A machine-learned model estimated all of the following values to approximate the stated functional; they are not calculations or measurements. Some random noise has been added.

The entry for one Ru atom in an interstitial position at the buried interface of amorphous Al0.6Si0.4O1.7-covered Si(001) (remark: an idealized interface; a learned potential made the glass) records the ML-r2SCAN bulk-to-interface transfer energy (dopant energy at the best interface site minus that in the semiconductor) as -0.33 eV.
Going by ML-r2SCAN+rVV10, the relaxed separation work for an overlayer of Pd(001) on baddeleyite-type HfO2(111) with O at a dose of 4.1e14 cm^-2 at the buried interface (remark: this method failed a lab check: a work of adhesion's change between two substrates) should be 1.2 J/m2.
Property: binding energy; system: the first-neighbour pair formed by the Cr_Ga substitutional defect and an extra Mo atom between lattice sites in InGaAs2 (remark: all defects neutral); ML-HSE06 value: about 2.0 eV.
Applied to the CuPd(110)/LaAlO3(10-14) (rhombohedral perovskite structure) junction incorporating a sheet density of 9.9e14 S atoms per cm² (remark: this method failed a lab check: a work of adhesion's change between two substrates), ML-r2SCAN+rVV10 gives the work of separation (relaxed separated slabs minus the joined interface, per unit area, with the impurity on its preferred side) as about 0.8 J/m2.
When substitutional Al at the buried interface of Cr3Si-covered Si(001) (remark: an idealized interface) is treated with ML-r2SCAN, the interface segregation energy (lowest-energy interface site minus semiconductor bulk site) is -0.84 eV.
ML-r2SCAN | Ga substituting for Si at the SiGe(110) face beneath a layer of Ca5Ge3 (relaxed from COD 1525750) (remark: an idealized interface) | interface segregation energy | about -1.1 eV
Our ML-r2SCAN estimate of the interfacial dopant segregation energy for the Pd interstitial at the plane of contact between Hf and Si(110) (remark: an idealized interface) is -1.5 eV.
For the neutral binding energy (referenced to the two isolated neutral defects, positive if pairing is favoured) for the first-neighbour pair formed by Fe substituting for Sr and the Zr-on-Ti substitution in SrTiO3 (I4/mcm), the ML-HSE06 value is 0.9 eV.
ML-HSE06 | a pair of adjacent defects in In0.5Ga0.5As, with In and Ga in alternate (001) planes (the real alloy is mostly random) comprising the F interstitial and the Li_i defect | neutral-pair binding energy (positive when the pair is more stable than its separate neutral parts) | about 1.0 eV
System: quartz-type GeO2 containing the H_O substitutional defect and Te at a site normally held by O as nearest neighbours; functional: ML-HSE06; defect-pair binding energy (all species neutral, positive for attraction): 0.78 eV.
The interstitial detachment energy (cost of moving the added interstitial far from the cluster, all species neutral) for the Na_i defect bound to a complex of one vacancy and one Bi on adjoining lattice sites in Si (Fd-3m), according to ML-HSE06, is about 1.7 eV.
This section concerns the 1NN complex of a single O interstitial with the Si_S substitutional defect in zinc-blende ZnS, whose neutral-state binding energy in ML-HSE06 is 3.4 eV.
ML-HSE06 predicts the pair binding strength (energy by which the neutral pair lies below its separate neutral constituents) for a complex of the Re_Te substitutional defect and the F-on-Mo substitution at nearest-neighbour separation in monolayer MoTe2 to be 4.0 eV.
In the case of an extra Li atom between lattice sites at the interface of Ge(110) with an overlayer of Lu3Si5 (remark: an idealized interface), the segregation energy (energy change on moving the dopant from inside the semiconductor to its most stable interface site) from ML-r2SCAN is -0.5 eV.
What does ML-r2SCAN give for the segregation energy (final minus initial energy as the dopant leaves the semiconductor interior for the best interface site) of a substitutional S atom at the boundary between Ge(001) and a film of Nb (remark: an idealized interface)? -3.6 eV.
As for the nearest-neighbour pair of a single Zr interstitial and the B_Be substitutional defect in wurtzite BeO, the binding energy (cost of moving the two defects far apart, all species neutral) with ML-HSE06 comes out at 1.0 eV.
